# A fitted model's guesses

When a-Zn–Ge–In–Sn–O (28.6 at.% Zn, 9.1 at.% Ge, 3 at.% In, 2.6 at.% Sn and 56.6 at.% O) is calculated with ML-DFT (r2SCAN) (remark: a learned potential made the glass), the static dielectric constant is 12.3.

We ran ML-DFT (r2SCAN) on a-Si–Mg–O–N (32.2 at.% Si, 3.2 at.% Mg, 58.8 at.% O and 5.8 at.% N) (remark: a learned potential made the glass) and found that its static dielectric constant is 4.65.

We ran ML-DFT (r2SCAN) on amorphous Ge28Si21Se51 (remark: a learned potential made the glass) and found that its static dielectric constant is 12.1.

When a-Si–La–O–N (27.4 at.% Si, 9.1 at.% La, 53.3 at.% O and 10.2 at.% N) is calculated with ML-DFT (r2SCAN) (remark: a learned potential made the glass), the static dielectric constant is 9.6.

When a-In–Mg–O–N (38.3 at.% In, 2.9 at.% Mg, 55.9 at.% O and 2.9 at.% N) is calculated with ML-DFT (r2SCAN) (remark: a learned potential made the glass), the static dielectric constant is 16.1.

We ran ML-DFT (r2SCAN) on a-In–B–O (38.8 at.% In, 1.2 at.% B and 60 at.% O) (remark: a learned potential made the glass) and found that its static dielectric constant is 15.9.

We ran ML-DFT (r2SCAN) on a-SiSeS (atomic ratio Si:Se:S = 12:37:51) (remark: a learned potential made the glass) and found that its static dielectric constant is 5.50.

When amorphous Al41Si31Sb28 oxide is calculated with ML-DFT (r2SCAN) (remark: a learned potential made the glass), the static dielectric constant is 8.0.